According to ML-r2SCAN meta-GGA, a neutral Co vacancy in CoPt4Cu5 in P-1 (Co-rich) has an energy of formation of 1.19 eV. At the ML-r2SCAN meta-GGA level, hexagonal YFe6Ir4 in P-6m2, #187 shows a ħω_p of 2.62 eV. At the ML-r²SCAN+rVV10 with HSE06 band edges level, a rhombohedral CsGeI3(11-20)/hexagonal CaIn2P2(0001) heterostructure shows a valence-band edge of CsGeI3 above that of CaIn2P2 of -0.22 eV. At the ML-DD-r²SCANH with spin-orbit coupling level, tetragonal InAl(LuO3)2 in I4/mmm, #139 shows a predicted band gap of 5.25 eV.